ML estimates for possibly hypothetical materials (not first-principles results).

Compound & Symmetry & Functional & Remark & Estimated band gap [eV] \\
\hline
BaSn(PO4)2 & C2/m & ML-GW (G0W0 from r2SCAN) & - & 7.4 \\
trigonal K$_3$NiNp$_2$O$_9$ & P3m1 & ML-DFT-HSE06 & - & 2.6 \\
orthorhombic CdO$_6$PdPt$_2$ & Cmmm & ML-DFT-HSE06 & - & 2.0 \\
orthorhombic Ag$_3$CaI$_2$ & Amm2 & ML-DFT-HSE06 & - & 0.0 \\
CaYTh3Cu3Se2S8 & Cm & ML-DFT-HSE06 & - & 2.2 \\
hexagonal Cs$_3$InP$_4$Sr$_3$ & P6$_3$mc & ML-DFT-HSE06 & - & 1.6 \\
monoclinic C$_7$H$_6$Cl$_2$N$_2$O & P2$_1$/c & ML-DFT-HSE06 & - & 4.0 \\
PbBa2O4 & Imma & ML-DD-r2SCANH with spin-orbit coupling & - & 3.3 \\
triclinic Li$_3$P$_3$Se$_{10}$Tb$_2$ & P-1 & ML-DFT-HSE06 & 4f levels left out & 2.5 \\
orthorhombic PrSTa & Pnma & ML-DFT-HSE06 & 4f levels left out & 0.0 \\
monoclinic Se$_6$ZnZr & Pm & ML-DFT-HSE06 & - & 0.9 \\
rhombohedral Cd$_2$HgIn$_4$STe$_8$ & R3m & ML-DFT-HSE06 & - & 0.7 \\
orthorhombic F$_6$InK$_2$Mo & Pmmn & ML-DFT-HSE06 & - & 3.7 \\
rhombohedral Ba$_4$Mn$_3$MoO$_{12}$ & R-3m & ML-DFT-HSE06 & - & 1.4 \\
monoclinic Br$_4$Cl$_2$Rb$_2$Tc & C2/m & ML-DFT-HSE06 & - & 2.7 \\
orthorhombic KC$_3$ON$_4$H & Fdd2 & ML-HSE06 with spin-orbit coupling & - & 4.3 \\
orthorhombic F$_4$Fr$_3$Rb & Cmmm & ML-DFT-HSE06 & - & 6.2 \\
monoclinic Cu$_8$GaIn$_7$S$_8$Se$_8$ & C2 & ML-DFT-HSE06 & - & 1.0 \\
MgZnSe2 & Pmn21 & ML-G0W0 with spin-orbit coupling & - & 3.5 \\
tetragonal FScSe & P4/nmm & ML-DFT-HSE06 & - & 1.7 \\
Sr3In3Zr2TaO14 & P321 & ML-DFT-HSE06 & - & 4.8 \\
cubic Ba$_4$FO$_3$ & Pm-3m & ML-DFT-HSE06 & - & 0.0 \\
monoclinic C$_{28}$H$_2$O$_{10}$N$_{28}$S$_4$ & C2/m & ML-HSE06+D3 & - & 0.9 \\
triclinic MnO$_6$PtTa & P-1 & ML-DFT-HSE06 & - & 1.9 \\